Estimates from a network trained on simulations.

In0.625Al0.375P/ZnSe on GaAs(001) was studied in ML-HSE06+SOC (remark: this method failed a lab check), where its electron barrier from the first layer into the second equals -0.22 eV.

Within ML-HSE06+SOC, the In0.1875Ga0.8125As/In0.8125Al0.1875As0.125P0.5625Sb0.3125 heterojunction, strained to AlAs0.6875P0.3125 (001) (remark: this method failed a lab check) is found to have an electron barrier from the first layer into the second of 0.04 eV.

In0.5Ga0.5As0.9375Sb0.0625/In0.25Al0.75As on InP(110) was studied in ML-HSE06+SOC (remark: this method failed a lab check), where its electron barrier from the first layer into the second equals 0.77 eV.

Within ML-HSE06+SOC, the Si0.5625Ge0.4375/Sn0.84375Ge0.15625 heterojunction, strained to Si (001) (remark: this method failed a lab check) is found to have an electron barrier from the first layer into the second of -0.07 eV.

Within ML-HSE06+SOC, the InAs/InSb heterojunction, strained to In0.3125Ga0.6875Sb (001) (remark: this method failed a lab check) is found to have an electron barrier from the first layer into the second of 0.75 eV.

the In0.625Al0.375P/In0.125Al0.875As0.125Sb0.875 heterojunction, strained to GaAs (001) was studied in ML-HSE06+SOC (remark: this method failed a lab check), where its electron barrier from the first layer into the second equals -0.28 eV.

Within ML-HSE06+SOC, the In0.625Ga0.375Sb/Cd0.6875Mg0.3125S0.1875Te0.8125 heterojunction, strained to CdTe (001) (remark: this method failed a lab check) is found to have an electron barrier from the first layer into the second of 0.53 eV.

the GaAs0.625P0.375/In0.125Al0.875As0.25P0.75 heterojunction, strained to GaAs (001) was studied in ML-HSE06+SOC (remark: this method failed a lab check), where its electron barrier from the first layer into the second equals -0.32 eV.

Within ML-HSE06+SOC, the GaAs0.375Sb0.625/In0.25Ga0.75As heterojunction, strained to GaAs (001) (remark: this method failed a lab check) is found to have an electron barrier from the first layer into the second of -0.43 eV.

the GaAs0.375Sb0.625/In0.6875Al0.3125As heterojunction, strained to GaSb (001) was studied in ML-HSE06+SOC (remark: this method failed a lab check), where its electron barrier from the first layer into the second equals -0.11 eV.

Within ML-HSE06+SOC, the Al0.875Ga0.125As0.0625P0.9375/GaP heterojunction, strained to GaAs (001) (remark: this method failed a lab check) is found to have an electron barrier from the first layer into the second of 0.26 eV.

the InAs/ZnSe0.4375Te0.5625 heterojunction, strained to GaSb (110) was studied in ML-HSE06+SOC (remark: this method failed a lab check), where its electron barrier from the first layer into the second equals 0.94 eV.

the Al0.625Ga0.375As0.0625Sb0.9375/AlSb heterojunction, strained to InAs (001) was studied in ML-HSE06+SOC (remark: this method failed a lab check), where its electron barrier from the first layer into the second equals -0.03 eV.

the GaAs0.625Sb0.375/In0.875Al0.125As0.4375P0.5625 heterojunction, strained to ZnSe (110) was studied in ML-HSE06+SOC (remark: this method failed a lab check), where its electron barrier from the first layer into the second equals -0.24 eV.

the Si0.03125Ge0.96875/ZnS0.5625Te0.4375 heterojunction, strained to Ge (110) was studied in ML-HSE06+SOC (remark: this method failed a lab check), where its electron barrier from the first layer into the second equals 0.34 eV.

Within ML-HSE06+SOC, the AlAs0.9375P0.0625/In0.5625Al0.4375As heterojunction, strained to InP (001) (remark: this method failed a lab check) is found to have an electron barrier from the first layer into the second of -0.15 eV.

the Hg0.375Zn0.625S0.625Se0.375/Hg0.3125Zn0.6875Se heterojunction, strained to InP (110) was studied in ML-HSE06+SOC (remark: this method failed a lab check), where its electron barrier from the first layer into the second equals 0.12 eV.

Within ML-HSE06+SOC, the GaAs/InAs0.4375P0.5625 heterojunction, strained to InP (110) (remark: this method failed a lab check) is found to have an electron barrier from the first layer into the second of 0.11 eV.

Within ML-HSE06+SOC, the In0.25Al0.1875Ga0.5625N/Al0.0625Ga0.9375N heterojunction, strained to GaN (0001) (remark: this method failed a lab check) is found to have an electron barrier from the first layer into the second of 0.52 eV.

the GaAs0.9375Sb0.0625/In0.3125Al0.6875As0.875P0.125 heterojunction, strained to GaP0.875Sb0.125 (001) was studied in ML-HSE06+SOC (remark: this method failed a lab check), where its electron barrier from the first layer into the second equals -0.15 eV.

the In0.1875Ga0.8125P/AlAs0.4375P0.5625 heterojunction, strained to GaP (001) was studied in ML-HSE06+SOC (remark: this method failed a lab check), where its electron barrier from the first layer into the second equals -0.52 eV.

the In0.875Al0.125P/InAs0.1875P0.8125 heterojunction, strained to GaAs (001) was studied in ML-HSE06+SOC (remark: this method failed a lab check), where its electron barrier from the first layer into the second equals -0.26 eV.

the In0.5625Ga0.4375As0.875P0.125/Al0.3125Ga0.6875As0.8125P0.1875 heterojunction, strained to InP (001) was studied in ML-HSE06+SOC (remark: this method failed a lab check), where its electron barrier from the first layer into the second equals 0.54 eV.

the In0.75Ga0.25As/In0.6875Ga0.3125As0.875P0.125 heterojunction, strained to GaAs (110) was studied in ML-HSE06+SOC (remark: this method failed a lab check), where its electron barrier from the first layer into the second equals 0.09 eV.